{"formula": "K7TaP4", "sg": "Pmn21", "xc": "ML-r2SCAN with spin–orbit coupling", "conduction spin splitting [meV]": 0}
{"formula": "Zr5CoZn4", "sg": "P4/mmm", "xc": "ML-r²SCAN", "least unscreened plasma energy over polarisations [eV]": 1.6}
{"formula": "BaCaCl4", "sg": "I41/a", "xc": "ML-r2SCAN+rVV10 shifted to the HSE06 gap", "onset of direct absorption at 10 per μm [eV]": 7.1}
{"formula": "amorphous Mo93Ni7 oxide", "xc": "ML-r2SCAN+rVV10", "remark": "a learned potential made the glass", "mean coordination of the cations": 5.1}
{"formula": "ZnSnAsP", "sg": "I212121", "case": "C on As's site, in the growth that favours it most", "xc": "ML-r2SCAN with HSE06 band edges", "remark": "further charges may be stable", "formation energy with Fermi level at valence band top (charge 0) [eV]": 2.9}
{"formula": "MnFe3In4", "sg": "P-1, triclinic", "xc": "ML-r²SCAN", "Young's modulus [GPa]": 104}
{"formula": "ReCuIn6Al", "sg": "I41md, tetragonal", "xc": "ML-r²SCAN", "states at Fermi level [per eV per atom]": 0.38}
{"formula": "Ta3Ag4", "sg": "I4/mmm, tetragonal", "xc": "ML-r²SCAN", "reflectance (633 nm) [%]": 59}
{"formula": "CaMg2As2 (10-12) surface", "sg": "P-3m1, trigonal", "xc": "ML-r2SCAN+rVV10", "tensile surface stress averaged over directions [N/m]": 0.4}
{"formula": "Mg3Pt3Sn2", "sg": "R3m, rhombohedral", "xc": "ML-r²SCAN", "states at the Fermi level [per eV per atom]": 0.33}
{"formula": "V3Zn2Cu8", "sg": "Pmna, orthorhombic", "xc": "ML-r²SCAN", "log moment slope with log volume": 2.3}
{"formula": "C20H18O8", "sg": "P-1, triclinic", "xc": "ML-HSE", "predicted least direct gap [eV]": 3.3}
{"formula": "Ga2CuSi3Pt8", "sg": "P1, triclinic", "xc": "ML-r²SCAN", "states at Fermi level [per eV per atom]": 0.26}
{"formula": "Ba4Pd3Sn", "sg": "Pmm2, orthorhombic", "xc": "ML-r²SCAN", "reflectance (650 nm) [%]": 44}
{"formula": "Ti5InGe4", "sg": "P4/mmm, tetragonal", "xc": "ML-r²SCAN", "hydrostatic bulk modulus [GPa]": 121}
{"formula": "AlCuGaSi", "sg": "P4/nmm", "xc": "ML-r²SCAN", "resistivity times mean free path [×10⁻¹⁶ Ω m²]": 11}